Surrogate-model predictions (not first-principles results)

| compound | space group | case | theory | remark | result |
|---|---|---|---|---|---|
| (001)-oriented LaCuTe$_{2}$ surface | P2$_{1}$/c | from the bulk band edges | ML-r²SCAN+rVV10 | - | EA 3.87 eV |
| magnesium selenide/indium phosphide heterojunction grown on GaAs(110) | - | - | ML-HSE06 + SOC | - | predicted E$_{g}$(MgSe) 3.06 eV |
| ScMoSbO6 | P42nm | - | ML-r2SCAN meta-GGA | - | E(next same-spin CB) − E(lowest CB) 0.00 eV |
| (1$\bar{2}$1)-oriented Rb$_{6}$Sn$_{2}$HgI$_{2}$Br$_{14}$ surface | P$\bar{1}$ | - | ML-r²SCAN+rVV10 | - | occupied surface-state level above the bulk VBM 0.210 eV |
| NiMg$_{2}$Ga$_{4}$ | I4/mmm | - | ML-r2SCAN meta-GGA | - | reflectance at 550 nm 65.2 % |
| NiMgTe | P4/nmm | - | ML-r2SCAN meta-GGA | - | ρλ 39.0 ×10⁻¹⁶ Ω m² |
| Mg$_{5}$Al$_{4}$Ge$_{5}$O$_{21}$ | P$\bar{1}$ | - | ML-r2SCAN meta-GGA | - | zero-point energy (ZPE) 81 meV atom⁻¹ |
| Sr$_{2}$Zr$_{9}$S$_{17}$O$_{8}$ | P2/m | - | ML-r²SCAN shifted to the HSE06 gap | - | predicted onset–gap separation (E$_{onset}$ − E$_{gap}$) 0.490 eV |
| SrMg$_{9}$Al$_{8}$In$_{9}$Ir$_{7}$ | P$\bar{4}$ | - | ML-r2SCAN meta-GGA | - | minimum principal-axis bare plasma energy ħω_p,min 2.54 eV |
| antimony(III) oxyfluoride | Pnma | C$_{Sb}$, growth conditions most conducive to defect formation | ML-r²SCAN+rVV10 with HSE06 band edges | further charges may be stable | formation energy in the 0 charge state with the Fermi level at the valence band maximum 3.72 eV |
| Ti$_{2}$VCu$_{7}$Ag$_{2}$Ge | P23 | - | ML-r2SCAN meta-GGA | - | degree of spin polarisation at the Fermi energy 10 % |
| Ge4TeSe3 | Pm | - | ML-r²SCAN+rVV10 | - | crystallographic density D$_{x}$ 5.54 g/cm³ |